Formula  Symmetry  Case  Theory  Unrelaxed formation energy [eV]
Mg6Ni3Fe2O12  C2/m  neutral Ni vacancy, Ni-rich limit  ML-r²SCAN+U  4.8
MnCu2O4  C2/c  neutral O vacancy, O-rich limit  ML-r²SCAN  3.1
KGd3MgHfO8  P-42_1m  neutral Gd vacancy, Gd-rich limit  ML-r²SCAN  14
Ba2NiN2  I4/mmm  neutral N vacancy, N-rich  ML-r²SCAN  2.3
ScSi2  I4_1/amd  neutral Sc vacancy, Sc-rich limit  ML-r²SCAN  4.0
BaRu2Ge2  I4/mmm  neutral Ge vacancy, Ge-rich limit  ML-r²SCAN  4.3
YAl3O6  C2/c  neutral Y vacancy, Y-rich limit  ML-r²SCAN  16
GaCN2  I-42d  neutral C vacancy, C-rich limit  ML-r²SCAN  6
PdP2S6  Pmna  neutral S vacancy, S-rich limit  ML-r²SCAN  1.5
Ti7Fe2Ge2C  P63/mmc  neutral Ge vacancy, Ge-rich  ML-r²SCAN  3.9
ScCrN2  P63/mmc  neutral N vacancy, N-rich  ML-r²SCAN  3.0
Sr2CaGe2OS6  P-42_1m  neutral O vacancy, O-rich limit  ML-r²SCAN  4.5